Estimates for ideal, clean interfaces

film of tetragonal CuAu(110) on cubic HoAs(100) | ML-r2SCAN+rVV10 | work of separation 1.73 J/m²
film of cubic BaF2(111) on trigonal SnS2(0001) | ML-r2SCAN+rVV10 | work of separation 0.24 J/m²
film of InSe(0001) (P-6m2) on tetragonal Ag2BaGeS4(110) | ML-r2SCAN+rVV10 | work of separation 0.35 J/m²
Sn(100) on a B-terminated aluminium diboride-type YB2(0001) substrate | ML-r2SCAN+rVV10 (remark: this method has passed no lab check, and failed one on pairs that react) | work of separation 2.47 J/m²
film of cubic Pb(110) on tetragonal MnF2(110) | ML-r2SCAN+rVV10 (remark: this method failed a lab check: work of separation) | work of separation 0.5 J/m²
I4/mmm In(001) on Pn-3m SiC2N4(100) | ML-r2SCAN+rVV10 (remark: this method failed a lab check: work of separation) | work of separation 0.65 J/m²
film of orthorhombic BiTaO4(010) on orthorhombic FeP2(001) | ML-r2SCAN+rVV10 | work of separation 1.75 J/m²
film of cubic KF(100) on tetragonal Ba2OTe(001) | ML-r2SCAN+rVV10 | work of separation 0.35 J/m²
film of cubic ZrN(100) on cubic Mg2Sn(110) | ML-r2SCAN+rVV10 (remark: this method failed a lab check: work of separation) | work of separation 1.22 J/m²
Cu(111) on a Ga-terminated 211 MAX-type Ti2GaC(0001) substrate | ML-r2SCAN+rVV10 (remark: this method has passed no lab check, and failed one on pairs that react) | work of separation 3.08 J/m²
R-3m NaRhO2(10-14) on I4/mmm K2HgO2(001) | ML-r2SCAN+rVV10 | work of separation 0.35 J/m²
film of tetragonal TiAl(001) on cubic YbIn(111) | ML-r2SCAN+rVV10 | work of separation 2.88 J/m²
film of cubic HfB12(100) on orthorhombic SrCO3(101) | ML-r2SCAN+rVV10 (remark: this method failed a lab check: work of separation) | work of separation 1.11 J/m²
Fd-3m LaRu2(100) on Fm-3m CsF(100) | ML-r2SCAN+rVV10 (remark: this method failed a lab check: work of separation) | work of separation 0.73 J/m²
Pt3Sn(111) on a wurtzite-type BeO(10−10) substrate | ML-r2SCAN+rVV10 (remark: this method failed a lab check: a work of adhesion's change between two substrates) | work of separation 0.56 J/m²
Pm-3m AuZn(100) on Pm-3m ScPt3(110) | ML-r2SCAN+rVV10 | work of separation 3.97 J/m²
film of orthorhombic ScAlN2(100) [wurtzite (11-20)] on trigonal Ho2O2Se(01-11) | ML-r2SCAN+rVV10 | work of separation 1.76 J/m²
P4/mmm FeNi(101) on Fd-3m Si(111) | ML-r2SCAN+rVV10 (remark: this method failed a lab check: work of separation) | work of separation 3.26 J/m²
R32 Ni3Se2(10-11) on P63/mmc InSe(0001) | ML-r2SCAN+rVV10 (remark: this method failed a lab check: work of separation) | work of separation 0.33 J/m²
film of monoclinic HfS3(001) on trigonal MgCl2(0001) | ML-r2SCAN+rVV10 | work of separation 0.2 J/m²
film of hexagonal TaB2(10-11) on cubic CdSe(111)A | ML-r2SCAN+rVV10 (remark: this method failed a lab check: work of separation) | work of separation 0.92 J/m²
P-3m1 ZrTe2(0001) on R3m Sb2TeSe2(0001) | ML-r2SCAN+rVV10 (remark: this method failed a lab check: work of separation) | work of separation 0.33 J/m²
film of monoclinic CuAl(001) on cubic ScF3(110) | ML-r2SCAN+rVV10 (remark: this method failed a lab check: work of separation) | work of separation 0.8 J/m²
Sn(100) on PbWO4(001) (scheelite structure) | ML-r2SCAN+rVV10 (remark: this method failed a lab check: a work of adhesion's change between two substrates) | work of separation 0.39 J/m²